Estimates for ideal, clean interfaces

Task: estimate the surrogate r2SCAN+rVV10 result for Be(0001) on B-ended Mo2B(001) (CuAl2 structure) (remark: this method has passed no lab check, and failed one on pairs that react).
Answer: work of separation (WoS) 3.74 J m⁻²

Q: What does surrogate r2SCAN+rVV10 give for a film of Pd (110) on InBi (001)?
A: The work of interfacial separation is 2.76 J m⁻².

Task: estimate the surrogate r2SCAN+rVV10 result for a film of ScSi (010) on Mo (110).
Answer: work of interfacial separation 3.33 J m⁻²

Task: estimate the surrogate r2SCAN+rVV10 result for a film of Gd2BiO2 (103) on IrO2 (110).
Answer: work of interfacial separation 2.73 J m⁻²

Q: What does surrogate r2SCAN+rVV10 give for the interface between CuPd (110) and TiSi (001) (remark: this method has passed no lab check, and failed one on pairs that react)?
A: The work of separation (WoS) is 3.66 J m⁻².

Q: What does surrogate r2SCAN+rVV10 give for I4/mcm W2B(101) on R-3m RbSmS2(0001) (remark: this method failed a lab check: work of separation)?
A: The work of interfacial separation is 0.34 J m⁻².

Q: What does surrogate r2SCAN+rVV10 give for a film of Nb2O5 (100) on K2SO4 (100)?
A: The work of interfacial separation is 0.62 J m⁻².

Q: What does surrogate r2SCAN+rVV10 give for a film of NbO (110) on t-ZrO2 (100) (remark: this method failed a lab check: work of separation)?
A: The work of interfacial separation is 1.59 J m⁻².

Q: What does surrogate r2SCAN+rVV10 give for a film of HfTe2 (0001) on ScS (100)?
A: The work of interfacial separation is 0.58 J m⁻².

Task: estimate the surrogate r2SCAN+rVV10 result for a film of hexagonal Co (0001) on PrH2 (111).
Answer: work of interfacial separation 2.77 J m⁻²

Task: estimate the surrogate r2SCAN+rVV10 result for a film of LaZn (110) on InGaAs2 (100) [zincblende (110)] (remark: this method failed a lab check: work of separation).
Answer: work of interfacial separation 1.84 J m⁻²

Task: estimate the surrogate r2SCAN+rVV10 result for Pmc21 ScAlN2(110) [wurtzite (10-10)] on Pnma PbBi2S4(001).
Answer: work of interfacial separation 1.25 J m⁻²

Task: estimate the surrogate r2SCAN+rVV10 result for a film of Rh2S3 (100) on Zn2SnO4 (001) [spinel (100)].
Answer: work of interfacial separation 1.11 J m⁻²

Q: What does surrogate r2SCAN+rVV10 give for a film of In (101) on Be (10-10)?
A: The work of interfacial separation is 1.55 J m⁻².

Task: estimate the surrogate r2SCAN+rVV10 result for a film of SrMg (110) on SrMg2Sb2 (0001) (remark: this method failed a lab check: work of separation).
Answer: work of interfacial separation 0.88 J m⁻²

Q: What does surrogate r2SCAN+rVV10 give for a film of orthorhombic perovskite BaTiO3 (010) on FeAs2 (010)?
A: The work of interfacial separation is 0.55 J m⁻².